# Neural-network predictions for materials that may not exist (not simulated directly)

Formula; Theory; Valence band step from ZnRh₂O₄ to Y₂MoO₆ [eV]
C2/c Y2MoO6(100) on Fd-3m ZnRh2O4(100); ML-r2SCAN+rVV10 with HSE06 band edges; -0.98